Surrogate-model predictions

formula; symmetry; system; method; remark; (1+/0) level relative to the valence band maximum [eV]
Si2N2O; Cmc21, #36; K_i–Li_Si center; ML-HSE06; shallow levels aren't counted; 0.52